Estimates, from a fitted model

ML-estimated melting temperature T_m [K]
monoamminelithium chloride: 554
CaSb (Pm-3m): 1517
Rb$_{8}$Nd$_{2}$AgI$_{15}$: 795
PtAsO (P213): 1316
Na$_{0.95}$Cs$_{0.05}$ErCl$_{4}$: 881
Na$_{2}$Ga$_{2}$TeCoO$_{7}$: 1251
Mn$_{2}$Al (I4/mcm): 1528
Fe$_{0.38}$Co$_{0.62}$: 1740
NdTl₃Cl₆: 755
VO$_{6}$: 416
BeRh: 2192
strontium thioaluminate: 1545
Ir$_{2}$CoSb: 1602
Si$_{2}$Pd: 1178
AgGaSiTe$_{4}$: 941
SrSm$_{2}$ZnO$_{5}$: 2005
Sr$_{0.52}$Ca$_{0.48}$F$_{2}$: 1550
Ca(BrO3)2: 726
ScV$_{2}$ClO$_{6}$: 1297
Al$_{0.4}$Fe$_{0.6}$: 1534
K$_{3}$Sn$_{6}$BiAs$_{10}$: 807
CaBi$_{1.8}$Si$_{0.2}$: 1013
Rb$_{2}$LaCl$_{5}$: 950
FBr: 250
Si2Os: 1932
Ba$_{3}$GaSb$_{3}$: 1342
chromous oxide (Cmcm): 2314
OBi: 1064
Sr$_{4}$Ta$_{2}$O$_{9}$: 2226
CaAl: 1167
V4CoO3 (I4/mcm): 1961
TbNa₃Cl₆: 858